Estimated by a model fitted to DFT

ML-HSE06 predicts that Nb on Hf's site next to Zr on Hf's site in monoclinic HfO2 has a pair binding energy for a Fermi level at mid-gap of 0 eV.

ML-predicted HSE06 gives the Mg_Si-Co_i complex in 4H-SiC (P63mc) (remark: shallow levels aren't counted) a ε(0/-1) above the valence band maximum of 1.59 eV.

estimated HSE06 gives a nearest-neighbor pair of a vacant N site and Sn replacing an Al atom in wurtzite AlN a complex binding energy for total charge -3 of 2.97 eV.

ML-HSE06 predicts that Nb on Ti's site next to interstitial Cu in rutile TiO2 (remark: shallow levels aren't counted) has a ε(+4/+3) referenced to the valence band edge of 0.26 eV.

ML-predicted HSE06 gives a Mn_Si substitution paired with a Pt_Si substitution in diamond cubic Si (remark: shallow levels aren't counted) a position of the 0/-1 level above the VBM of 0.77 eV.

ML-predicted HSE06 gives the Li_i defect in the first coordination shell of H at an interstitial site in alpha-quartz SiO2 (P3221) (remark: shallow levels aren't counted) a ε(+2/0) − E_V of 3.59 eV.

ML-HSE06 predicts that a complex of substitutional Cd on the C sublattice and Cl on the C site in diamond (remark: shallow levels aren't counted) has a position of the 0/-1 level above the VBM of 3.29 eV.

surrogate HSE06 predicts that Br on N's site next to interstitial F in wurtzite GaN has a binding energy at E_F = mid-gap of 1.34 eV.

surrogate HSE06 gives C in place of one O atom next to Fe on the Al site in θ-Al2O3 (C2/m) (remark: shallow levels aren't counted) a +1/0 level, VBM-referenced of 2.87 eV.

ML-estimated HSE06 predicts that the nearest-neighbour pair of a single Y atom replacing Zr and substitutional Ag on the Zr site in monoclinic ZrO2 (remark: shallow levels aren't counted) has a ε(-2/-3) − E_V of 2.07 eV.

estimated HSE06 predicts that a nearest-neighbor pair of Ge substituting for In and Ga replacing an O atom in bixbyite In2O3 (remark: shallow levels aren't counted) has a transition level for +6/+4 relative to the VBM of 0.92 eV.